Rough figures, taken from calculations and perturbed at random

We ran approximate HSE06 on N on the O sublattice and substitutional Ca on the Hf site on neighbouring sites in monoclinic HfO2 and found that its binding energy (positive if they attract) (Fermi level at the conduction band's bottom) is -0.7 eV.
When the Al_Ga-F_i complex in wurtzite GaN is calculated with approximate HSE06 (remark: Al_Ga–F_i can rearrange into a lower defect; F_i can rearrange into a lower defect), the binding energy at E_F = mid-gap is 0.32 eV.
We ran approximate HSE06 on a single Ge atom replacing Al as a nearest neighbour of C at a site normally held by O in alpha-Al2O3 [R-3c] and found that its binding energy (positive if they attract) (C_O(-1) + Ge_Al(+1) → C_O–Ge_Al(0)) is 2.03 eV.
When the Zn_Si-Ni_i pair in silicon is calculated with approximate HSE06 (remark: at or just beyond a band edge in HSE06), the (+1/0) level measured from the valence band maximum is 0.19 eV.
When a single Ga atom replacing Hf with substitutional Sc on the Hf site as its nearest neighbour in HfZrO4 [Pc] (an ordered alloy) is calculated with approximate HSE06 (remark: Ga_Hf–Sc_Hf(-4) can rearrange into a lower defect; some electrons of Ga_Hf–Sc_Hf(-4) may be the host's own; the host may rearrange around Ga_Hf–Sc_Hf(-4); some electrons of Ga_Hf(-3) may be the host's own; the host may rearrange around Ga_Hf(-3)), the energy gain upon Ga_Hf(-3) + Sc_Hf(-1) → Ga_Hf–Sc_Hf(-4) is -0.18 eV.
When a defect pair of a vanadium dopant on a silicon site and an arsenic dopant on a silicon site in 4H-SiC [P6₃mc] is calculated with approximate HSE06, the transition level ε(+/0) measured from the VBM is 1.21 eV.